Machine-learning estimates, not calculations

Fm-3m TaN(100) on Fmmm Cs2P3(001)
functional: estimated r2SCAN+rVV10
remark: this method failed a lab check: work of separation
work of interfacial separation: 0.29 J/m^2

YGe3 (010)/ZnTe (100) interface
functional: estimated r2SCAN+rVV10
remark: this method failed a lab check: work of separation
work of interfacial separation: 1.57 J/m^2

LaSb (100)/TaC (100) interface
functional: estimated r2SCAN+rVV10
work of interfacial separation: 1.05 J/m^2

P4/mbm RbAlF4(001) on Pnma LaBO3(101)
functional: estimated r2SCAN+rVV10
work of interfacial separation: 0.42 J/m^2

Pmn21 Ag3AsS4(010) on I4/mcm CsN3(100)
functional: estimated r2SCAN+rVV10
work of interfacial separation: 0.38 J/m^2

NbAs (103)/MoP (0001) interface
functional: estimated r2SCAN+rVV10
work of interfacial separation: 3.85 J/m^2

Nb5N6 (0001)/NdSb (100) interface
functional: estimated r2SCAN+rVV10
work of interfacial separation: 1.57 J/m^2

Pm-3m CoAl(110) on Pa-3 SrN2O6(110)
functional: estimated r2SCAN+rVV10
remark: this method failed a lab check: work of separation
work of interfacial separation: 0.94 J/m^2

hexagonal Co (0001)/AgCd2GaS4 (100) interface
functional: estimated r2SCAN+rVV10
remark: this method failed a lab check: work of separation
work of interfacial separation: 1.94 J/m^2

TaN (10-11) [P-6m2]/Li3Sb (110) interface
functional: estimated r2SCAN+rVV10
remark: this method failed a lab check: work of separation
work of interfacial separation: 1.96 J/m^2

MoGe2 (001)/CdTe (110) interface
functional: estimated r2SCAN+rVV10
remark: this method failed a lab check: work of separation
work of interfacial separation: 1.53 J/m^2

MoP (10-10)/Si (110) interface
functional: estimated r2SCAN+rVV10
remark: this method failed a lab check: work of separation
work of interfacial separation: 2.24 J/m^2

IrO2 (101)/FeAs2 (010) interface
functional: estimated r2SCAN+rVV10
remark: this method failed a lab check: work of separation
work of interfacial separation: 1.73 J/m^2

TbMg (100)/InBi (001) interface
functional: estimated r2SCAN+rVV10
work of interfacial separation: 2 J/m^2

Mg (0001)/ZnO (0001)B interface
functional: estimated r2SCAN+rVV10
remark: this method failed a lab check: work of separation
work of interfacial separation: 2.32 J/m^2

ErMg (111)/rhombohedral Al2O3 (01-12) interface
functional: estimated r2SCAN+rVV10
remark: this method failed a lab check: work of separation
work of interfacial separation: 2 J/m^2

PdSi (011)/Mg2Si (111) interface
functional: estimated r2SCAN+rVV10
remark: this method failed a lab check: work of separation
work of interfacial separation: 1.5 J/m^2

NbAs2 (001)/Ni3C (01-12) interface
functional: estimated r2SCAN+rVV10
work of interfacial separation: 4.08 J/m^2

LiPb (11-20)/Mg2SiO4 (100) interface
functional: estimated r2SCAN+rVV10
remark: this method failed a lab check: work of separation
work of interfacial separation: 1.12 J/m^2

PbTe (100)/PbBrF (001) interface
functional: estimated r2SCAN+rVV10
work of interfacial separation: 0.24 J/m^2

Ag (110)/RbTbS2 (10-14) interface
functional: estimated r2SCAN+rVV10
remark: this method failed a lab check: work of separation
work of interfacial separation: 0.95 J/m^2

LaPt2 (110)/AuZn (110) interface
functional: estimated r2SCAN+rVV10
work of interfacial separation: 2.59 J/m^2

Mo2C (010)/Cu3Au (111) interface
functional: estimated r2SCAN+rVV10
work of interfacial separation: 3.56 J/m^2

CuZn (110)/GeO2 (110) (rutile structure) interface
functional: estimated r2SCAN+rVV10
remark: this method failed a lab check: a work of adhesion's change between two substrates
work of separation (WoS): 1.11 J/m^2